* Hf4InCdPd2 (P-6m2, No. 187): ML-DFT-r2SCAN bulk modulus 126 GPa
* Fr2NbBr5Cl (I4mm, No. 107): ML-r2SCAN+rVV10 bulk modulus 18 GPa
* In5Al2C3 (R-3m): ML-DFT-r2SCAN bulk modulus 61 GPa
* Ag2HfGe (Fm-3m, No. 225): ML-DFT-r2SCAN bulk modulus 119 GPa
* ScVPtCu (P4mm, No. 99): ML-DFT-r2SCAN bulk modulus 136 GPa
* Sm3Pr5O12 (I-43m, No. 217): ML-DFT-r2SCAN bulk modulus 128 GPa
* Yb3Mn5Si6Ge3 (P6_3/mmc, No. 194): ML-DFT-r2SCAN bulk modulus 93 GPa
* LaMg11Ir (C2/m, No. 12): ML-DFT-r2SCAN bulk modulus 48 GPa
* Ca21Mn10Fe2Pd3 (C2/m, No. 12): ML-DFT-r2SCAN bulk modulus 31 GPa
* CuPtWO6 (C2/c): ML-DFT-r2SCAN bulk modulus 138 GPa
* Hf3RhVCuAl3 (R-3m): ML-DFT-r2SCAN bulk modulus 143 GPa
* Ag3Bi4Sb8F39 (Fddd): ML-DFT-r2SCAN bulk modulus 34 GPa
* Al2TeSe2 (I4_1md, No. 109): ML-r2SCAN+rVV10 bulk modulus 30 GPa
* Zn2TaPt3Zr3 (Cc, No. 9): ML-DFT-r2SCAN bulk modulus 172 GPa
* Ba3CuTa2O9 (P-1): ML-DFT-r2SCAN bulk modulus 131 GPa
* V2Co3Sb4 (P6_3/mmc, No. 194): ML-DFT-r2SCAN bulk modulus 107 GPa
* Sm12Cu4Bi2As3S3 (P2/m, No. 10): ML-r2SCAN+rVV10 bulk modulus 71 GPa
* Mn2GeC (P6_3/mmc, No. 194): ML-DFT-r2SCAN bulk modulus 161 GPa
* NbNiAu (Cmcm, No. 63): ML-DFT-r2SCAN bulk modulus 203 GPa
* Cu3In2Sn (P6/mmm): ML-DFT-r2SCAN bulk modulus 86 GPa
* La2Pt4InAl3 (P-4m2, No. 115): ML-DFT-r2SCAN bulk modulus 119 GPa
* TiIr5Si (P4/mmm): ML-DFT-r2SCAN bulk modulus 300 GPa
* Ti5Cr4Al (P4/mmm, No. 123): ML-DFT-r2SCAN bulk modulus 114 GPa
* Sc2MnAuC (P4/mmm, No. 123): ML-DFT-r2SCAN bulk modulus 119 GPa
* Ba4In7GaAg4Ge4 (Pmmn, No. 59): ML-DFT-r2SCAN bulk modulus 49 GPa
* CdGa2SiO6 (C2/c): ML-DFT-r2SCAN bulk modulus 76 GPa
* La10Zn7In2Pt (P4/mmm, No. 123): ML-DFT-r2SCAN bulk modulus 52 GPa
* Mg4CdSn5 (P4/mmm, No. 123): ML-DFT-r2SCAN bulk modulus 49 GPa
* Cs2PbTa6Br18 (P2_1/c, No. 14): ML-DFT-r2SCAN bulk modulus 22 GPa
* TmPt7Ge2 (I4/mmm, No. 139): ML-DFT-r2SCAN bulk modulus 199 GPa
* ScMoO2 (P2/c, No. 13): ML-r2SCAN+U bulk modulus 157 GPa
* Nb3Zn2Cu2 (Cmmm, No. 65): ML-DFT-r2SCAN bulk modulus 155 GPa